Machine-learning estimates for possibly hypothetical materials.

ML-DFT (r2SCAN) run on cubic Cs2CeCl6 (cesium hexachlorocerate(IV)) (Fm-3m), (110) face finished: valence band maximum below the vacuum level = 7.5 eV
ML-DFT (r2SCAN) run on tetragonal TiMgN2(001) surface (I4_1/amd) finished: valence band maximum below the vacuum level = 4.2 eV
ML-DFT (r2SCAN) run on monoclinic BiLi2AsS4(001) surface (P2_1) finished: valence band maximum below the vacuum level = 5.6 eV
ML-DFT (r2SCAN) run on tetragonal NdLiCl4(110) surface (I4_1/a) (remark: 4f levels left out) finished: valence band maximum below the vacuum level = 8.1 eV